| Compound | Space group | Theory | Result |
|---|---|---|---|
| triclinic C12H10Br3N2Sb | P-1, triclinic | ML-r2SCAN+rVV10 | transverse sound speed 1.63 km/s |
| Al13AsP10Se3 | P3 | ML-r2SCAN+rVV10 | electron mass (in the ab plane) 0.40 m_e |